Properties predicted by machine learning for possibly hypothetical materials.

We ran ML-r2SCAN meta-GGA on Zr<sub>3</sub>As<sub>2</sub>P (P-3m1) and found that its shear modulus is 74 GPa. We ran ML-r2SCAN+rVV10 on NaRh<sub>2</sub>Sn (Fm-3m) and found that its shear modulus is 69 GPa. When BaLaIrO<sub>6</sub> (P312) is calculated with ML-r2SCAN meta-GGA, the shear modulus is 25.2 GPa. We ran ML-r2SCAN meta-GGA on Nb<sub>2</sub>In<sub>3</sub> (P4/m) and found that its shear modulus is 53 GPa. We ran ML-r2SCAN meta-GGA on LaNi2SnAs (P4/nmm) and found that its shear modulus is 51 GPa. When Ba<sub>3</sub>SrCa<sub>3</sub>Y<sub>2</sub>Si<sub>2</sub>S<sub>14</sub> (Cm) is calculated with ML-r2SCAN meta-GGA, the shear modulus is 26.7 GPa. When C11H14N4 (P-1) is calculated with ML-r2SCAN+rVV10, the shear modulus is 5.3 GPa. When La<sub>4</sub>PrCuP<sub>2</sub>Rh<sub>4</sub> (Fmmm) is calculated with ML-r2SCAN meta-GGA, the shear modulus is 23.9 GPa. We ran ML-r2SCAN meta-GGA on NiRh<sub>4</sub>Si<sub>2</sub> (R-3m) and found that its shear modulus is 93 GPa. When Ni<sub>2</sub>PtGe (I4/mcm) is calculated with ML-r2SCAN meta-GGA, the shear modulus is 75 GPa. When LaMgZn (Imm2) is calculated with ML-r2SCAN meta-GGA, the shear modulus is 21.7 GPa. When Sc<sub>6</sub>Ti<sub>6</sub>ON<sub>10</sub> (C2/m) is calculated with ML-r2SCAN meta-GGA, the shear modulus is 169 GPa.